| Compound | Space group | Case | Functional | Remark | Result |
|---|---|---|---|---|---|
| orthorhombic Au3 Ca1 Sn2 | Pnma, #62 | (210) slab | ML-DFT-r2SCAN | - | surface energy 0.6 J/m2 |
| monoclinic Hf1 In1 S5 Sc1 | P2<sub>1</sub>/c, #14 | - | ML-r2SCAN+rVV10 | without LO-TO splitting | top optical phonon 391 cm-1 |
| monoclinic terbium calcium oxyborate (Ca<sub>4</sub>TbO(BO<sub>3</sub>)<sub>3</sub>) | Cm, #8 | - | ML-DFT-HSE06 | 4f levels left out | estimated band gap 6.2 eV |
| Mg2Pd3Sb2 | R3m | - | ML-DFT-r2SCAN | - | estimated band gap 0.0 eV |
| monoclinic Ac1 Na1 O6 Si2 | C2/c, #15 | neutral O vacancy, μ_O at the O-rich limit | ML-DFT-r2SCAN | - | defect formation energy 5.9 eV |
| AlGaAs (Al content 6.25%)/In<sub>0.5</sub>Al<sub>0.1875</sub>Ga<sub>0.3125</sub>P heterostructure, coherently strained to (001)-oriented GaP | - | - | ML-HSE06+SOC | this method failed a lab check | hole barrier from the first layer into the second 0.6 eV |
| amorphous Hf0.9P0.1O2.05 on InAs | - | - | ML-r2SCAN with hybrid band edges | a learned potential made the glass; this method failed a lab check | electron barrier 3.6 eV |
| VPt3 | Pm-3m | Pt and V on each other's sites, charge: 0 | ML-DFT-r2SCAN | - | energy to exchange two nearby atoms 1.1 eV |
| tetragonal Na2 Se3 Si1 | P4/n, #85 | - | ML-DFT-r2SCAN | - | energy of formation -1.0 eV/atom |
| amorphous Si<sub>31</sub>Nb<sub>6.7</sub>Al<sub>1.6</sub>O<sub>20</sub>N<sub>40.7</sub> | - | - | ML-r2SCAN+rVV10 | a learned potential made the glass | density 3.4 g/cm³ |
| amorphous Te-Ge-As-S (33 at.% Ge, 19 at.% As and 12 at.% S, balance Te) | - | - | ML-r2SCAN with HSE06's shift | a learned potential made the glass; this method failed a lab check | estimated Tauc gap 0.6 eV |
| Zn2BeSe3 | Cc | - | ML-r2SCAN+rVV10 | - | shear modulus 37 GPa |
| orthorhombic Er15 Hf1 Si10 | Cmcm, #63 | (111) slab | ML-DFT-r2SCAN | - | surface energy 1.4 J/m2 |
| orthorhombic Ba2 Ga6 O11 | Pnnm, #58 | Ba-site K | ML-DFT-HSE06 | further charges may be stable | transition level above valence band (0/-1) 0.7 eV |
| AlAs0.1875P0.625Sb0.1875/In0.125Al0.875P on GaAs(001) | - | - | ML-HSE06+SOC | this method failed a lab check | hole barrier from the first layer into the second 0.5 eV |
| cubic lanthanum oxide (La<sub>2</sub>O<sub>3</sub>) | Ia-3, #206 | La-site In, defect formation energy minimized over growth conditions | ML-r2SCAN with HSE06 band edges | further charges may be stable | formation energy with Fermi level in mid gap 1.1 eV |